Rough figures, taken from calculations and perturbed at random

zincblende zinc telluride, gold interstitial migration, singly positive
functional: approximate r²SCAN
remark: The lowest form's or the saddle's largest moves, in the smaller cell and then in HSE06, add up to over 0.8 Å, so HSE06's value is less sure
migration barrier for 3D diffusion: 0.14 eV

zincblende zinc selenide, chromium interstitial migration, doubly positive, unpaired electrons: 4
functional: approximate r²SCAN
migration barrier for 3D diffusion: 0.47 eV

monoclinic hafnium oxide, cobalt interstitial migration, net charge 0, unpaired electrons: 1
functional: approximate r²SCAN
migration barrier within the (1 0 0) plane: 1.75 eV

3C-silicon carbide, oxygen interstitial migration, net charge 0
functional: approximate r²SCAN
remark: r2SCAN's barrier changed by +0.33 eV from the smaller supercell to the larger, so it may not be converged in the cell's size
migration barrier for 3D diffusion: 2.78 eV

diamond-cubic silicon, vacancy-assisted diffusion of substitutional carbon on silicon sites, singly negative, unpaired electrons: 1
functional: approximate HSE06
migration barrier for 3D diffusion: 2.63 eV

rhombohedral lithium tantalate, zirconium interstitial migration, net charge +4
functional: approximate HSE06
remark: The r2SCAN search in the smaller supercell gave a path whose top lies 0.2 eV above this path's highest saddle in that same cell; In r2SCAN the search met a form with two or more host atoms on other elements' sites, 1.7 eV under the path's top
migration barrier for 3D diffusion: 3.75 eV

bixbyite yttrium oxide, lanthanum interstitial migration, triply positive
functional: approximate r²SCAN
migration barrier for 3D diffusion: 2.27 eV

bulk 2H-tungsten disulfide, carbon interstitial migration, net charge 0
functional: approximate HSE06
migration barrier within the (0 0 1) plane: 2.58 eV

zircon-type hafnium silicate, aluminum interstitial migration, triply positive
functional: approximate r²SCAN
migration energy barrier along the [0 0 1] direction: 0.28 eV

rutile tin dioxide, ruthenium interstitial migration, triply positive, unpaired electrons: 1
functional: approximate r²SCAN
remark: r2SCAN's barrier changed by -0.32 eV from the smaller supercell to the larger, so it may not be converged in the cell's size; If the spin changes on the way, to 3 unpaired electrons, the barrier in r2SCAN could be as low as 1.95 eV; If the spin changes on the way, to 3 unpaired electrons, the barrier in HSE06 could be as low as 2.03 eV
migration energy barrier along the [1 -1 0] direction: 1.9 eV

rhombohedral lanthanum aluminate, vacancy-assisted diffusion of substitutional nitrogen on oxygen sites, singly positive
functional: approximate HSE06
migration barrier for 3D diffusion: 1.12 eV

ZnS [F-43m], Ar migration by the interstitial mechanism, zinc-blende, charge 0
functional: approximate r²SCAN
remark: The lowest form's or the saddle's largest moves, in the smaller cell and then in HSE06, add up to over 0.8 Å, so HSE06's value is less sure
migration barrier for 3D diffusion: 0.41 eV

zincblende gallium arsenide, ruthenium interstitial migration, net charge 0, unpaired electrons: 2
functional: approximate r²SCAN
remark: The search reached its limit of time before it had tried every likely hop, so a lower path is likelier than usual
migration barrier for 3D diffusion: 0.7 eV

zincblende gallium phosphide, fluorine interstitial migration, singly negative
functional: approximate HSE06
migration barrier for 3D diffusion: 1.46 eV

rocksalt magnesium oxide, vanadium interstitial migration, doubly positive, unpaired electrons: 3
functional: approximate HSE06
remark: In r2SCAN a form with the displaced host atom further from the guest, or the host further rearranged, lies up to 0.2 eV below the lowest compact form
migration barrier for 3D diffusion: 1.46 eV

wurtzite zinc oxide, beryllium interstitial migration, doubly positive
functional: approximate r²SCAN
migration barrier within the (0 0 1) plane: 0.7 eV

Co [P63/mmc], Re migration by the vacancy mechanism, hcp, on Co's site, paired with a vacancy of Co
functional: approximate r²SCAN
migration barrier for 3D diffusion: 1.35 eV

fcc aluminum, vacancy-assisted diffusion of substitutional palladium on aluminum sites
functional: approximate r²SCAN
migration barrier for 3D diffusion: 0.82 eV

zincblende boron arsenide, antimony interstitial migration, singly positive
functional: approximate r²SCAN
migration barrier for 3D diffusion: 2.98 eV

anatase titanium dioxide, vacancy-assisted diffusion of substitutional tantalum on titanium sites, triply negative
functional: approximate HSE06
remark: The r2SCAN search in 96 sites also met a path whose top is at only about 2.3 eV
migration energy barrier along the [1 0 0] direction: 2.55 eV